# Approximate values from a learned model for materials that may not exist (not first-principles results)

ML-HSE06 hybrid DFT gives a Ca$_{2}$CoAsO$_{6}$(010) slab (space group P2$_{1}$/c, #14) (from the bulk band edges) an ionization energy of 7.71 eV. ML-r2SCAN meta-GGA predicts that a SrAlO$_{3}$(100) slab (space group P2$_{1}$/c, #14) (from the bulk band edges) has an ionization energy of 5.72 eV.